Estimates, from a fitted model

ML-estimated band gap energy [eV]
vanadium nickel iron antimonide V$_{0.99}$Ni$_{0.01}$Fe$_{1.05}$Sb is 0.39
Nb$_{0.02}$Cr$_{0.98}$C$_4$NO$_5$ is 3.6
rubidium nickel platinum oxide Rb$_2$NiPtO$_4$ is 1.8
sodium indium gallium selenide NaIn$_{0.05}$Ga$_{0.95}$Se$_2$ is 2.8
InCuGeS$_4$ is 2.2
RbY(TiO3)2 is 3.3
C9H11CuBr2N2 is 2.0
Na2VI3O11 is 2.6
Ba2Li5YS6 is 3.5
LiLaO2 is 5.3
Rb$_{0.15}$Cs$_{0.85}$GdSiS$_4$ is 3.8
Tl$_{3.9}$P$_{0.1}$PbTe$_3$ is 0.30
Sr$_3$GeS$_5$ is 3.1
cadmium silicide Cd$_2$Si is 0.51
LiSi$_2$As$_3$ is 1.7
copper indium gallium selenide CuIn$_{0.82}$Ga$_{0.18}$Se$_2$ is 1.1
ZnNb2S6 [Pbcn] is 1.2
CeV$_2$Gd$_{0.4}$Bi$_{0.6}$O$_8$ is 2.1
FeAsO2F4 is 3.2
ZrBr$_{0.23}$Cl$_{0.77}$O is 1.4
Na2H6SbO6 is 4.8
CdH2Sr2BrN3 is 2.7
C$_{3.96}$Ca$_{0.04}$H$_3$ClN is 2.4
Ga$_4$GeO$_7$ is 4.5